Surrogate-model predictions

film of Hf(0001) on YSi(111) (CrB type)
functional: ML-predicted r²SCAN+rVV10
remark: this method has passed no lab check, and failed one on pairs that react
W$_{sep}$: 2.76 J/m^2

film of Cd(0001) on Ta-terminated TaN(0001) (ε-TaN structure)
functional: ML-predicted r²SCAN+rVV10
remark: this method has passed no lab check, and failed one on pairs that react
W$_{sep}$: 3.39 J/m^2